Estimated by a model fitted to DFT

* hexagonal Cr2AlC(10-10)/monoclinic As2S3(010) stack: estimated r2SCAN+rVV10 (remark: this method failed a lab check: work of separation) ideal work of separation 1.07 J m-2
* hexagonal Pd2Si(10-10)/cubic MgSe2(110) stack: estimated r2SCAN+rVV10 (remark: this method failed a lab check: work of separation) ideal work of separation 1.68 J m-2
* Pm-3m Cu3Au(100) on Pm-3m HoTl(100): estimated r2SCAN+rVV10 ideal work of separation 3.17 J m-2
* cubic SrO(100)/trigonal SrSb2O6(10-12) stack: estimated r2SCAN+rVV10 ideal work of separation 1.15 J m-2
* P63/mcm Zr5Al3C(0001) on Pm-3m FeNi3(111): estimated r2SCAN+rVV10 ideal work of separation 3.84 J m-2
* F-43m ZnTe(111)A on P-62m CaAgAs(10-10): estimated r2SCAN+rVV10 ideal work of separation 1 J m-2
* cubic Nb3Pt(110)/chalcopyrite ZnSnSb2(110) stack: estimated r2SCAN+rVV10 (remark: this method failed a lab check: work of separation) ideal work of separation 2.8 J m-2
* TiAl(101) in contact with CaF2(110): estimated r2SCAN+rVV10 (remark: this method failed a lab check: a work of adhesion's change between two substrates) ideal work of separation 0.62 J m-2
* Ce(001) in contact with TiSi(001): estimated r2SCAN+rVV10 (remark: this method has passed no lab check, and failed one on pairs that react) ideal work of separation 2.71 J m-2
* I4/mmm KrF2(112) on Ibam SiSe2(010): estimated r2SCAN+rVV10 ideal work of separation 0.23 J m-2
* Au(111) in contact with Nb2C(01−11): estimated r2SCAN+rVV10 (remark: this method has passed no lab check, and failed one on pairs that react) ideal work of separation 3 J m-2
* Al3Sc(111) on Ta-ended TaN(10−12) (tungsten carbide structure): estimated r2SCAN+rVV10 (remark: this method has passed no lab check, and failed one on pairs that react) ideal work of separation 3.1 J m-2
* rock-salt InTe(100)/cubic Mg3NF3(100) stack: estimated r2SCAN+rVV10 (remark: this method failed a lab check: work of separation) ideal work of separation 0.61 J m-2
* fcc Au(111)/orthorhombic V6Si5(110) stack: estimated r2SCAN+rVV10 ideal work of separation 2.77 J m-2
* cubic Co2MnSi(211)/cubic SrPd2(100) stack: estimated r2SCAN+rVV10 ideal work of separation 2.77 J m-2
* orthorhombic IrSi(101)/brownmillerite-type Ca2Al2O5(110) stack: estimated r2SCAN+rVV10 (remark: this method failed a lab check: work of separation) ideal work of separation 1.46 J m-2
* fcc Co(111)/orthorhombic YGe3(001) stack: estimated r2SCAN+rVV10 ideal work of separation 2.91 J m-2
* tetragonal AuI(001)/cubic Si(100) stack: estimated r2SCAN+rVV10 ideal work of separation 0.69 J m-2
* hexagonal TiB2(10-11)/hexagonal LaCu2(10-10) stack: estimated r2SCAN+rVV10 ideal work of separation 3.11 J m-2
* c-BN(110)/orthorhombic Cd2GeAs4(001) stack: estimated r2SCAN+rVV10 ideal work of separation 0.44 J m-2
* rhombohedral Al2O3(0001)/rhombohedral CaGa2As2(10-14) stack: estimated r2SCAN+rVV10 ideal work of separation 1.4 J m-2
* P-3m1 SrMg2N2(0001) on Fm-3m Cs2TeCl6(111): estimated r2SCAN+rVV10 ideal work of separation 0.39 J m-2
* fcc Pt(111)/wurtzite CuI(10-10) stack: estimated r2SCAN+rVV10 (remark: this method failed a lab check: work of separation) ideal work of separation 1.49 J m-2
* Ag(001) in contact with AlN(11−20): estimated r2SCAN+rVV10 (remark: this method failed its lab check) ideal work of separation 1.19 J m-2